Surrogate-model predictions for real and hypothetical materials.

ML-r2SCAN gives WUO₆ (C2) an electronic permittivity of 4.96.
ML-r2SCAN predicts that CsLaGe₂O₆ (C2/c) has an electronic permittivity by r2SCAN of 3.18.